Surrogate-model predictions

ML-r2SCAN+rVV10 run on orthorhombic CuSe2(101) on top of rhombohedral LaCuO2(11-20) (remark: this method failed a lab check: work of separation) finished: ideal work of separation (W_sep) = 0.63 J/m2
ML-r2SCAN+rVV10 run on orthorhombic HfGe2(001) on top of tetragonal ZnSnSb2(110) (remark: this method failed a lab check: work of separation) finished: ideal work of separation (W_sep) = 1.08 J/m2
ML-r2SCAN+rVV10 run on hexagonal Nb2AlC(0001) on top of orthorhombic PdGe(101) finished: ideal work of separation (W_sep) = 3.94 J/m2
ML-r2SCAN+rVV10 run on Pm-3m CuAu3(110) on I-4 Zr3Te(110) finished: ideal work of separation (W_sep) = 4.29 J/m2
ML-r2SCAN+rVV10 run on trigonal Ta2C(01-11) on top of trigonal MgO2H2(0001) (remark: this method failed a lab check: work of separation) finished: ideal work of separation (W_sep) = 0.79 J/m2
ML-r2SCAN+rVV10 run on Au(111) on Al-ended Ta2AlC(0001) (211 MAX structure) (remark: this method has passed no lab check, and failed one on pairs that react) finished: separation work = 3.28 J/m2
ML-r2SCAN+rVV10 run on Fm-3m Co2MnSi(211) on P63/mmc Ti3Al(0001) finished: ideal work of separation (W_sep) = 4.62 J/m2
ML-r2SCAN+rVV10 run on Pb(111)/Na2O(110) interface (remark: this method failed a lab check: a work of adhesion's change between two substrates) finished: separation work = 0.82 J/m2
ML-r2SCAN+rVV10 run on orthorhombic Zr3AlN(001) on top of tetragonal Ba2CaWO6(112) (remark: this method failed a lab check: work of separation) finished: ideal work of separation (W_sep) = 1.96 J/m2
ML-r2SCAN+rVV10 run on cubic ScRh3(111) on top of trigonal BaMg2Bi2(0001) (remark: this method failed a lab check: work of separation) finished: ideal work of separation (W_sep) = 2.07 J/m2
ML-r2SCAN+rVV10 run on orthorhombic Ti3B4(001) on top of hexagonal AuSn(0001) finished: ideal work of separation (W_sep) = 3.13 J/m2
ML-r2SCAN+rVV10 run on F-43m ThNiSn(110) on Fm-3m Rb2O(110) finished: ideal work of separation (W_sep) = 2.1 J/m2
ML-r2SCAN+rVV10 run on I4/mcm CuAl2(101) on Im-3m Ta(110) finished: ideal work of separation (W_sep) = 3.69 J/m2
ML-r2SCAN+rVV10 run on monoclinic Pt3Si(10-1) on top of monoclinic ZrSe3(101) (remark: this method failed a lab check: work of separation) finished: ideal work of separation (W_sep) = 1.09 J/m2
ML-r2SCAN+rVV10 run on Im-3m V(110) on Fm-3m KF(100) (remark: this method failed a lab check: work of separation) finished: ideal work of separation (W_sep) = 0.45 J/m2
ML-r2SCAN+rVV10 run on hexagonal Na3P(0001) on top of cubic GaSb(111)A finished: ideal work of separation (W_sep) = 0.79 J/m2
ML-r2SCAN+rVV10 run on cubic Nb(110) on top of tetragonal Co2B(110) finished: ideal work of separation (W_sep) = 5.02 J/m2
ML-r2SCAN+rVV10 run on Fm-3m InTe(111) on Cmc21 K2Se3(110) (remark: this method failed a lab check: work of separation) finished: ideal work of separation (W_sep) = 0.56 J/m2
ML-r2SCAN+rVV10 run on cubic Co2MnGa(100) on top of orthorhombic Ta3N5(001) (remark: this method failed a lab check: work of separation) finished: ideal work of separation (W_sep) = 2.85 J/m2
ML-r2SCAN+rVV10 run on cubic Fe3O4(110) on top of hexagonal Mg(0001) finished: ideal work of separation (W_sep) = 1.51 J/m2
ML-r2SCAN+rVV10 run on Pmc21 AlGaN2(010) [wurtzite (10-10)] on R-3c Ga2O3(10-11) finished: ideal work of separation (W_sep) = 2.19 J/m2
ML-r2SCAN+rVV10 run on hexagonal Ti(0001) on top of trigonal MgAl2C2(0001) (remark: this method failed a lab check: work of separation) finished: ideal work of separation (W_sep) = 2.62 J/m2
ML-r2SCAN+rVV10 run on R-3m Bi(01-15) on P63mc MgTe(10-10) (remark: this method failed a lab check: work of separation) finished: ideal work of separation (W_sep) = 0.43 J/m2
ML-r2SCAN+rVV10 run on hexagonal Cd(0001) on top of rhombohedral Ni3S2(01-12) finished: ideal work of separation (W_sep) = 1.73 J/m2
ML-r2SCAN+rVV10 run on P6/mmm YGa2(10-11) on P6/mmm YSi2(10-11) finished: ideal work of separation (W_sep) = 2.18 J/m2
ML-r2SCAN+rVV10 run on Cmcm ZrSi2(010) on R-3m Sr2NBr(10-11) (remark: this method failed a lab check: work of separation) finished: ideal work of separation (W_sep) = 0.73 J/m2
ML-r2SCAN+rVV10 run on cubic Ag(100) on top of tetragonal NbGa3(112) finished: ideal work of separation (W_sep) = 2.09 J/m2
ML-r2SCAN+rVV10 run on rhombohedral SbI3(01-12) on top of trigonal CaZn2P2(10-11) finished: ideal work of separation (W_sep) = 0.34 J/m2
ML-r2SCAN+rVV10 run on Amm2 BaTiO3(100) on F-43m AlP(110) finished: ideal work of separation (W_sep) = 1.27 J/m2
ML-r2SCAN+rVV10 run on Ir(111)/Li2SiO3(100) interface (remark: this method failed a lab check: a work of adhesion's change between two substrates) finished: separation work = 0.62 J/m2
ML-r2SCAN+rVV10 run on TiSi2(010) (Cmcm) on top of tetragonal Nb5Se4(110) finished: ideal work of separation (W_sep) = 2.32 J/m2
ML-r2SCAN+rVV10 run on trigonal Er2O2Se(0001) on top of orthorhombic Si2N2O(010) finished: ideal work of separation (W_sep) = 2.26 J/m2